Surrogate-model predictions

## hafnium oxide [P2₁/c], manganese hopping between interstitial positions, monoclinic, neutral charge state
surrogate r2SCAN results
migration barrier: 2.61 eV